Estimated by a model fitted to DFT

Formula & Theory & Remark & Work of separation [J/m²] \\
\hline
CoPt(100) deposited on terbium(0001) & ML-predicted r2SCAN+rVV10 & - & 5.1 \\
F-43m CuCl(100) on I-4 Cu2ZnSnS4(100) & ML-predicted r2SCAN+rVV10 & - & 1.44 \\
ditantalum boride (101) (CuAl2 type)/copper(111) interface & ML-predicted r2SCAN+rVV10 & this method has passed no lab check, and failed one on pairs that react & 3.91 \\
Fm-3m Rh(100) on Pnma GdScO3(100) & ML-predicted r2SCAN+rVV10 & this method failed a lab check: work of separation & 2.17 \\
arsenic(0001) deposited on potassium iodide (100) & ML-predicted r2SCAN+rVV10 & this method failed a lab check: work of separation & 0.22 \\
Nb$_3$Te(100) deposited on silicon(110) & ML-predicted r2SCAN+rVV10 & this method failed a lab check: work of separation & 3.23 \\
Ti$_2$AlC(0001) deposited on silver subfluoride (10$\bar{1}$0) & ML-predicted r2SCAN+rVV10 & - & 4.43 \\
I4/mcm Hf2Ge(101) on I4/mmm SrGa4(103) & ML-predicted r2SCAN+rVV10 & - & 2.17 \\
nickel monoboride (111) deposited on t-ZrO$_2$(001) & ML-predicted r2SCAN+rVV10 & this method failed a lab check: work of separation & 0.84 \\
holmium monotelluride (100) deposited on zinc tungstate (010) & ML-predicted r2SCAN+rVV10 & this method failed a lab check: work of separation & 0.93 \\
Pm-3m TiTc(100) on Pnnm RuSb2(110) & ML-predicted r2SCAN+rVV10 & this method failed a lab check: work of separation & 3.35 \\
bismuth metasilicate (100) deposited on calcium titanate (010) & ML-predicted r2SCAN+rVV10 & - & 1.68 \\
lithium(111) deposited on Cu$_3$Al(001) & ML-predicted r2SCAN+rVV10 & - & 2.03 \\
Ta$_6$S(001) deposited on magnesium germanide (110) & ML-predicted r2SCAN+rVV10 & this method failed a lab check: work of separation & 2.85 \\
P63/mmc Co(0001) on Fm-3m ScSb(100) & ML-predicted r2SCAN+rVV10 & - & 2.31 \\
V$_6$Si$_5$(011) deposited on YGa$_2$(0001) & ML-predicted r2SCAN+rVV10 & - & 2.63 \\
lithium(111) deposited on YZn(111) & ML-predicted r2SCAN+rVV10 & - & 1.81 \\
titanium disilicide (001) [Fddd] deposited on Nb$_4$N$_5$(100) & ML-predicted r2SCAN+rVV10 & - & 2.36 \\
Ti$_9$Se$_2$(010) deposited on manganese(II) oxide (100) & ML-predicted r2SCAN+rVV10 & this method failed a lab check: work of separation & 1.6 \\
titanium aluminide (101) deposited on aluminum phosphate (0001) & ML-predicted r2SCAN+rVV10 & this method failed a lab check: work of separation & 2.01 \\
platinum(111) deposited on scandium(III) telluride (001) & ML-predicted r2SCAN+rVV10 & this method failed a lab check: work of separation & 1.69 \\
Cmcm HfSi2(021) on I4/mmm Pt2Si(112) & ML-predicted r2SCAN+rVV10 & - & 2.84 \\
gadolinium scandate (110) deposited on BaCu$_2$O$_2$(100) & ML-predicted r2SCAN+rVV10 & - & 1.52 \\
Pt$_2$B(0001) deposited on body-centered cubic tungsten(110) & ML-predicted r2SCAN+rVV10 & - & 5.36 \\
tungsten carbide (10$\bar{1}$1) deposited on barium triselenide (001) & ML-predicted r2SCAN+rVV10 & this method failed a lab check: work of separation & 2.51 \\
PdCu$_3$(110) deposited on cubic strontium zirconate (110) & ML-predicted r2SCAN+rVV10 & this method failed a lab check: work of separation & 1.28 \\
lead selenide (100) deposited on indium phosphide (100) & ML-predicted r2SCAN+rVV10 & - & 0.82 \\
TbZn(110) deposited on sodium telluride (110) & ML-predicted r2SCAN+rVV10 & this method failed a lab check: work of separation & 1.02 \\
YMg(100) deposited on KLaO$_2$(0001) & ML-predicted r2SCAN+rVV10 & this method failed a lab check: work of separation & 0.26 \\
copper gallium sulfide (103) deposited on scandium niobate (110) & ML-predicted r2SCAN+rVV10 & - & 0.61 \\
Cr$_3$C(011) deposited on lithium bromide (110) & ML-predicted r2SCAN+rVV10 & this method failed a lab check: work of separation & 1.12 \\
manganese titanate (01$\bar{1}$2) deposited on potassium arsenide (10$\bar{1}$0) & ML-predicted r2SCAN+rVV10 & - & 0.73 \\